Machine-learning estimates, not calculations

With ML-estimated HSE06, we obtain for Fe on Al's site next to Lu on Al's site in wurtzite AlN [P63mc] a binding energy E_b for (Fe_Al–Lu_Al)⁰ formed from Fe_Al⁰ + Lu_Al⁰ (positive = bound) of 0.09 eV.
With ML-estimated HSE06, we obtain for a complex of the Cu interstitial and the Ni interstitial in monoclinic HfO2 [P21/c] a binding energy E_b for (Cu_i–Ni_i)⁻³ formed from Cu_i⁻¹ + Ni_i⁻² (positive = bound) of 0.42 eV.
Calculations on a complex of a Sr substitutional on Si and a vacant Si site in β-Si3N4 with ML-predicted HSE06 yield a binding energy E_b for E_F at the VBM (positive = bound) of 3.8 eV.
With ML-HSE06, we obtain for a complex of a Ca substitutional on La and a Mo substitutional on La in A-La2O3 a binding energy E_b for (Ca_La–Mo_La)⁺¹ formed from Ca_La⁻¹ + Mo_La⁺² (positive = bound) of 0.42 eV.